Calculated results with some random noise added

Formula, System, Method, Remark, Binding energy Eb for (Al_Zr-Si_Zr)[+] formed from Al_Zr[0] + Si_Zr[+] (> 0 is attractive) [eV]
baddeleyite (zirconia), Al–Si defect pair (Al_Zr–Si_Zr), approximate HSE06, the host may rearrange around Al_Zr–Si_Zr(+1), 0.86